Estimated by a model fitted to DFT

Al2O3 (R-3c), interstitially diffusing As in charge state +3, corundum | ML-predicted r2SCAN | rate-limiting migration barrier 2.91 eV